Surrogate-model predictions for possibly hypothetical materials.

- Cu (001) coating on C49-type ZrSi2 (001): ML-r2SCAN+rVV10 (remark: this method failed a lab check) interface separation energy 3.03 J m-2